Predictions of a model fitted to DFT for possibly hypothetical materials (not first-principles results)

compound; symmetry; case; theory; remark; transition level above valence band (+1/0) [eV]
orthorhombic ZnBaTe2O7; Ama2; point defect Cl_O; ML-HSE06; further charges may be stable; 2.64